Surrogate-model predictions

ML-predicted hybrid DFT (HSE06) predicts that Ge on Ga's site next to Te on Sb's site in zinc-blende GaSb (space group F-43m) (remark: shallow levels aren't counted) has a (0/2+) CTL above the VBM of 0.53 eV.
ML-hybrid DFT (HSE06) gives the (Ta_{Ga}–Ca_{Ga}) defect complex in indium gallium zinc oxide (InGaZnO4) (space group P2/m) (alloy with ordered site occupancy) a complex binding energy (isolated defects minus complex) for Ca_{Ga}^{-} + Ta_{Ga}^{2+} → (Ca_{Ga}–Ta_{Ga})^{+} of 0.87 eV.
ML-hybrid DFT (HSE06) gives the (Si_{O}–S_{O}) defect complex in cubic In2O3 (remark: shallow levels aren't counted) a (4+/6+) CTL above the VBM of 1.05 eV.
ML-predicted hybrid DFT (HSE06) predicts that Si_{i} diffusion in zincblende CdTe (neutral) has a migration barrier of 0.6 eV.
surrogate hybrid DFT (HSE06) gives the (C_{O}–Be_{Hf}) defect complex in monoclinic HfO2 (space group P2_1/c) a complex binding energy (isolated defects minus complex) for n-type limit, E_F = E_c of -0.96 eV.
ML-predicted DFT (r2SCAN) gives O-vacancy-assisted migration of O-site Cl in rocksalt MgO (+1 charge state) a migration barrier of 4.81 eV.
estimated hybrid DFT (HSE06) predicts that the (Sn_{Si}–Cu_{Zr}) defect complex in ZrSiO4 (space group I4_1/amd) has a complex binding energy (isolated defects minus complex) for neutral defects of 0.61 eV.
ML-hybrid DFT (HSE06) predicts that S on O's site next to interstitial Na in hexagonal La2O3 (space group P-3m1) has a complex binding energy (isolated defects minus complex) for S_{O}^{0} + Na_{i}^{+} → (S_{O}–Na_{i})^{+} of 0.17 eV.